These calculated values have been blurred a little, so none is exact.

Estimated shift in the Schottky barrier for electrons for the S-for-Si substitution in layer 4 of a-Ti₀.₃₃(Si,Ge)0.67/Si₀.₅Ge₀.₅ interface sample 4 (site 1, NN: 1 Ge + 3 Si) (approximate r2SCAN (Ansatz, on VASP's structure, k points: 4)): -0.3 eV.
Within approximate r2SCAN (Ansatz, unrelaxed, k points: 4), the shift in the Schottky barrier for electrons for Se for Ge in plane 1 (site 3, with 1 Ti, 2 Ge and 1 Si as neighbours) at a contact of amorphous Ti0.33(Si,Ge)0.67 on Si0.5Ge0.5, sample 2 comes to about -0.47 eV.
The approximate HSE06+SOC shift in the Schottky barrier for electrons for the phosphorus dopant replacing germanium at site 4 of atomic plane 2 (coordinated by 2 Ge and 2 Si) at the interface between Si₀.₅Ge₀.₅ and amorphous Ti₀.₃₃(Si,Ge)0.67, sample 3 is about -0.7 eV.
According to approximate HSE06+SOC, the shift in the Schottky barrier for electrons for the P dopant occupying Si site 1 in plane 2 of an amorphous Ti₀.₅₀Si₀.₅₀ contact to Si (1 Ti and 4 Si nearest neighbors, sample 11) equals -0.16 eV.
In approximate r2SCAN (VASP, relaxed, spin orbit: False), the shift in the Schottky barrier for electrons associated with In for Si in plane 3 (site 2, with 3 Ge and 1 Si as neighbours) at a contact of amorphous Ni0.50(Si,Ge)0.50 on Si0.5Ge0.5, sample 4 is 0.4 eV.
Within approximate r2SCAN (VASP, relaxed, spin orbit: False), the shift in the Schottky barrier for electrons for the Al dopant occupying Si site 1 in plane 2 of an amorphous Hf₀.₅₀Si₀.₅₀ contact to Si (1 Hf and 4 Si nearest neighbors, sample 2) comes to about 0.0 eV.
For the Sn dopant occupying Si site 2 in plane 1 of an amorphous Ti₀.₅₀Si₀.₅₀ contact to Si (2 Ti and 2 Si nearest neighbors, sample 10), the shift in the Schottky barrier for electrons expected from approximate r2SCAN (Ansatz, on VASP's structure, k points: 4) is -0.07 eV.
We report the approximate r2SCAN (VASP, relaxed) shift in the Schottky barrier for electrons for B substituting for Si in plane 3 (site 2, 4 Si neighbors) at the a-Ti₀.₅₀Si₀.₅₀/Si interface, sample 26 as about 0.32 eV.
At the approximate HSE06+SOC level, the shift in the Schottky barrier for electrons for As substituting for Si in plane 4 (site 3, 4 Si neighbors) at the a-Ti₀.₅₀Si₀.₅₀/Si interface, sample 7 is about -0.6 eV.
[approximate r2SCAN (Ansatz, unrelaxed, spin orbit: False)] The shift in the Schottky barrier for electrons for the B dopant occupying Si site 2 in plane 1 of an amorphous Hf₀.₅₀Si₀.₅₀ contact to Si (1 Hf and 3 Si nearest neighbors, sample 4) is 0.16 eV.
